Rough figures, taken from calculations and perturbed at random

Task: estimate the approximate HSE06 result for the nearest-neighbour configuration of substitutional C on the O site and the O vacancy in m-ZrO2.
Answer: binding energy (positive if they attract) (C_O(-2) + v_O(0) → C_O–v_O(-2)) 0.1 eV

Task: estimate the approximate HSE06 result for one Be atom in place of a host Al atom and Ga at a site normally held by Al side by side in wurtzite AlN.
Answer: charge-conserving binding energy for Be_Al(0) + Ga_Al(0) → Be_Al–Ga_Al(0) -0.19 eV

Q: What does approximate HSE06 give for substitutional sulfur on the nitrogen sublattice next to a S_N substitution in wurtzite GaN?
A: The neutral binding energy is -0.92 eV.

Q: What does approximate HSE06 give for a single S atom replacing Si and S on the Si sublattice side by side in diamond cubic Si?
A: The binding energy of the complex formed via S_Si(+1) + S_Si(+1) → S_Si–S_Si(+2) is 1.71 eV.

Q: What does approximate HSE06 give for Ga on Al's site next to Zr on Al's site in α-Al2O3 (R-3c) (remark: some electrons of Ga_Al–Zr_Al(-2) may be the host's own; some electrons of Ga_Al(-2) may be the host's own)?
A: The binding energy (positive if they attract) (Ga_Al(-2) + Zr_Al(0) → Ga_Al–Zr_Al(-2)) is 0.93 eV.

Task: estimate the approximate HSE06 result for an extra, interstitial Li atom beside N in place of one O atom in monoclinic HfO2 (remark: N_O–Li_i(+5) may not be converged).
Answer: stabilization energy of the pair in N_O(+4) + Li_i(+1) → N_O–Li_i(+5) -0.14 eV

Q: What does approximate HSE06 give for B on C's site next to Si on C's site in 4H-SiC?
A: The stabilization energy of the pair in B_C(-1) + Si_C(0) → B_C–Si_C(-1) is -0.32 eV.